Values estimated by a neural network (not simulated directly).

ML-r2SCAN meta-GGA predicts that one aluminum and one nickel atom with their lattice sites swapped in O3NiAl2N (Fd-3m, #227) (charge: 0) has a formation energy of a close antisite pair of 0.52 eV.
ML-r2SCAN meta-GGA gives one nickel and one rhodium atom with their lattice sites swapped in nickel rhodium selenide (NiRh2Se4) (Fd-3m, #227) (charge: 0) a formation energy of a close antisite pair of 0.69 eV.
ML-r2SCAN meta-GGA predicts that one carbon and one nitrogen atom with their lattice sites swapped in Zr6C3N (R3, #146) (charge: 0) has a formation energy of a close antisite pair of -0.14 eV.
ML-r2SCAN meta-GGA gives one zinc and one silver atom with their lattice sites swapped in intermetallic Ag2ZnIn (Pmmn, #59) (charge: 0) a formation energy of a close antisite pair of 0.18 eV.
ML-r²SCAN+rVV10 predicts that W and Zr on each other's sites in ZrW2O8 (P-3m1) (charge: 0) has a formation energy of a close antisite pair of 3.18 eV.
ML-r2SCAN meta-GGA gives Si and Ru on each other's sites in Mg4Ru7Si6 (Im-3m) (charge: 0) a formation energy of a close antisite pair of 1.29 eV.
ML-r2SCAN meta-GGA predicts that one silver and one magnesium atom with their lattice sites swapped in silver magnesium indium sulfide (AgMg2InS4) (I-42m, #121) (charge: 0) has a formation energy of a close antisite pair of 0.44 eV.
ML-r2SCAN meta-GGA gives one nitrogen and one lithium atom with their lattice sites swapped in LiAl2O2N (Pmc21, #26) (charge: 0) a formation energy of a close antisite pair of 7.46 eV.
ML-r2SCAN meta-GGA predicts that Au and Sr on each other's sites in SrAu2P2 (P2/m) (charge: 0) has a formation energy of a close antisite pair of 2.47 eV.
ML-r2SCAN meta-GGA gives one germanium and one zinc atom with their lattice sites swapped in ZnGeO3 (C2/c, #15) (charge: 0) a formation energy of a close antisite pair of 1.47 eV.
ML-r2SCAN meta-GGA predicts that one phosphorus and one cadmium atom with their lattice sites swapped in cadmium phosphide (CdP2) (P21/c, #14) (charge: 0) has a formation energy of a close antisite pair of 2.70 eV.
ML-r2SCAN meta-GGA predicts that one vanadium and one nickel atom with their lattice sites swapped in zirconium vanadium nickel arsenide (ZrV2Ni4As4) (Pm, #6) (charge: 0) has a formation energy of a close antisite pair of 1.21 eV.
ML-r2SCAN meta-GGA predicts that one iron and one hafnium atom with their lattice sites swapped in intermetallic HfFe (Pm-3m, #221) (charge: 0) has a formation energy of a close antisite pair of 4.26 eV.
ML-r2SCAN meta-GGA gives one zinc and one tantalum atom with their lattice sites swapped in intermetallic Ta2NbZn (P4/mmm, #123) (charge: 0) a formation energy of a close antisite pair of 0.67 eV.
ML-r2SCAN meta-GGA predicts that one rhodium and one germanium atom with their lattice sites swapped in Tb6Er2Ge3Sb9Rh4 (I-4m2, #119) (charge: 0) has a formation energy of a close antisite pair of 1.77 eV.
ML-r2SCAN meta-GGA gives one zinc and one rhodium atom with their lattice sites swapped in intermetallic Rh4CdZn4 (I4mm, #107) (charge: 0) a formation energy of a close antisite pair of 0.31 eV.
ML-r2SCAN meta-GGA predicts that Pt and Ni on each other's sites in NiRuPt4 (P3m1) (charge: 0) has a formation energy of a close antisite pair of -0.10 eV.
ML-r2SCAN meta-GGA predicts that one magnesium and one yttrium atom with their lattice sites swapped in yttrium magnesium indium nitride (YMg3InN4) (R-3m, #166) (charge: 0) has a formation energy of a close antisite pair of 0.76 eV.
ML-r2SCAN meta-GGA gives Ni and Mo on each other's sites in Mo2CoNi (Pmm2) (charge: 0) a formation energy of a close antisite pair of 0.74 eV.
ML-r2SCAN meta-GGA gives one rhodium and one carbon atom with their lattice sites swapped in B2Rh5AuC3 (R-3m, #166) (charge: 0) a formation energy of a close antisite pair of 2.72 eV.
ML-r2SCAN meta-GGA gives Zn and Ca on each other's sites in Ca3Zn5 (Cmcm) (charge: 0) a formation energy of a close antisite pair of 1.74 eV.
ML-r2SCAN meta-GGA predicts that one copper and one indium atom with their lattice sites swapped in intermetallic Sc2Cu2In (P42/mnm, #136) (charge: 0) has a formation energy of a close antisite pair of 1.46 eV.
ML-r2SCAN meta-GGA predicts that one silicon and one lanthanum atom with their lattice sites swapped in SiLaPt (F-43m, #216) (charge: 0) has a formation energy of a close antisite pair of 3.19 eV.
ML-r2SCAN meta-GGA predicts that one arsenic and one tin atom with their lattice sites swapped in tin arsenide (SnAs2) (Pa-3, #205) (charge: 0) has a formation energy of a close antisite pair of 0.82 eV.
ML-r2SCAN meta-GGA gives C and Ta on each other's sites in Ta4Fe12C3N (F-43m) (charge: 0) a formation energy of a close antisite pair of 6.78 eV.
ML-r2SCAN meta-GGA gives one germanium and one carbon atom with their lattice sites swapped in Ge2(CN2)N2 (Pbca, #61) (charge: 0) a formation energy of a close antisite pair of 3.22 eV.
ML-r2SCAN meta-GGA predicts that one silver and one silicon atom with their lattice sites swapped in yttrium silver silicide (Y3Ag2Si7) (R-3m, #166) (charge: 0) has a formation energy of a close antisite pair of 0.63 eV.
ML-r2SCAN meta-GGA predicts that Pd and Zn on each other's sites in Pd5ZnSe (P4/mmm) (charge: 0) has a formation energy of a close antisite pair of 1.45 eV.
ML-r²SCAN+rVV10 gives one barium and one tin atom with their lattice sites swapped in Ba7Sn8Te14S3 (C2/c, #15) (charge: 0) a formation energy of a close antisite pair of 0.63 eV.
ML-r2SCAN meta-GGA predicts that one iron and one gallium atom with their lattice sites swapped in intermetallic Zr6FeGa2 (P-62m, #189) (charge: 0) has a formation energy of a close antisite pair of 0.68 eV.
ML-r2SCAN meta-GGA gives one tin and one scandium atom with their lattice sites swapped in intermetallic Sc5Sn4 (P63/mcm, #193) (charge: 0) a formation energy of a close antisite pair of 2.85 eV.
ML-r²SCAN+U gives one nickel and one tin atom with their lattice sites swapped in nickel tin oxide (Ni2SnO4) (Pnma, #62) (charge: 0) a formation energy of a close antisite pair of 1.47 eV.